Machine-learning estimates, not calculations

{"formula": "Pm-3m FeNi3(111) on I4/m Ba2CaWO6(110)", "xc": "estimated r²SCAN+rVV10", "remark": "this method failed a lab check: work of separation", "work of separation [J m-2]": 1.34}